Approximate values from a learned model for real and hypothetical materials (not first-principles results).

Compound	Space group	System	Theory	Remark	Result
rhombohedral GeTe(11-20)/Ag₂O(100) stack	-	-	ML-r2SCAN+rVV10 with HSE06 band edges	-	valence offset (film less substrate) 0.96 eV
FeNi2Zn20	Fd-3m	-	ML-DFT-r2SCAN	-	shear modulus 52 GPa
MgHgZn₂S₄	I-42m	Hg-site Ba	ML-DFT-HSE06	further charges may be stable	transition level above valence band (+1/0) 0.25 eV
P	R-3m	P migration by the interstitial mechanism, path: the easiest	ML-r2SCAN+rVV10 on a learned potential's paths	-	migration barrier 0.32 eV
YCuO₂(11-20)/La₂Si₂O₇(011) stack	-	-	ML-r2SCAN+rVV10 with HSE06 band edges	-	valence offset (film less substrate) 1.85 eV
Ba2SnO3	P63/mcm	-	ML-HSE06, on the structure from r2SCAN	-	electronic permittivity 4.21
β-(Al₀.₃₇₅Ga₀.₆₂₅)₂O₃/β-Al₀.₇₅In₀.₅Ga₀.₇₅O₃ heterojunction (substrate: β-Al₀.₅In₀.₂₅Ga₁.₂₅O₃(−201))	-	-	an ML model of a dielectric-dependent hybrid + SOC	this method failed a lab check	electron barrier from the first layer into the second -0.31 eV
EuCuTeO₄	P1	-	ML-DFT-r2SCAN	without LO-TO splitting	top optical phonon 702 cm-1